- MgPd3C9 in P1: ML-r²SCAN cohesive energy per atom 6.2 eV atom⁻¹
- Nb6B5Ga in Immm: ML-r²SCAN cohesive energy per atom 6.8 eV atom⁻¹
- Ba4Sr3Ag7Sn4 in C2/m: ML-r²SCAN cohesive energy per atom 3.0 eV atom⁻¹
- MnSrOS in Pcca: ML-r²SCAN cohesive energy per atom 4.9 eV atom⁻¹
- BiMg2O2(VO4) in Pnma: ML-r²SCAN cohesive energy per atom 5.2 eV atom⁻¹
- Y11Rh4Fe9 in P-3: ML-r²SCAN cohesive energy per atom 4.8 eV atom⁻¹
- Tl4PbS3 in I4/mcm: ML-r²SCAN cohesive energy per atom 3.0 eV atom⁻¹
- CsLi7Au2O in I4mm: ML-r²SCAN cohesive energy per atom 2.7 eV atom⁻¹
- Sc3Ir2 in I4/mmm: ML-r²SCAN+rVV10 cohesive energy per atom 6.4 eV atom⁻¹
- Ni8P in Cmmm: ML-r²SCAN cohesive energy per atom 4.6 eV atom⁻¹
- K2BeTeS in R3m: ML-r²SCAN cohesive energy per atom 3.3 eV atom⁻¹
- BaIr(BO3)2 in R-3: ML-r²SCAN cohesive energy per atom 6.1 eV atom⁻¹
- Ba2Cu3AuSn4 in P-4m2: ML-r²SCAN cohesive energy per atom 3.6 eV atom⁻¹
- Ga5VPb3 in P6_3/mcm: ML-r²SCAN cohesive energy per atom 2.9 eV atom⁻¹
- Mo7As4 in C2/m: ML-r²SCAN cohesive energy per atom 4.8 eV atom⁻¹
- Y2GeIn2 in P4/mbm: ML-r²SCAN cohesive energy per atom 4.0 eV atom⁻¹